Estimates for ideal, clean interfaces

[estimated r²SCAN+rVV10] Fd3̄m YPt₂(110) deposited on Pm3̄n Nb₃Sn(110): work of separation W_sep = 5.3 J m⁻²
[estimated r²SCAN+rVV10] Pm3̄m HoTl(110) deposited on I4₁/amd HfSiO₄(101) (remark: this method failed a lab check: work of separation): work of separation W_sep = 2.06 J m⁻²
[estimated r²SCAN+rVV10] F-43m YNiSb(110) on I4/mmm Ba2ZnN2(110): work of separation W_sep = 1.3 J m⁻²
[estimated r²SCAN+rVV10] I4₁/amd Sn(101) deposited on I4/mmm Hf₃Te₂(001): work of separation W_sep = 0.42 J m⁻²
[estimated r²SCAN+rVV10] P63mc Ru7B3(0001) on P63/mmc Zr(0001): work of separation W_sep = 5.38 J m⁻²
[estimated r²SCAN+rVV10] Fm3̄m ErAs(100) deposited on Fm3̄m BaTe(100) (remark: this method failed a lab check: work of separation): work of separation W_sep = 0.48 J m⁻²
[estimated r²SCAN+rVV10] P4/mbm Mo₃B₂(100) deposited on R3̄m LiCoO₂(101̄4) (remark: this method failed a lab check: work of separation): work of separation W_sep = 2.67 J m⁻²
[estimated r²SCAN+rVV10] P4₂/mnm MoO₂(001) deposited on Fm3̄m BaS(100) (remark: this method failed a lab check: work of separation): work of separation W_sep = 0.9 J m⁻²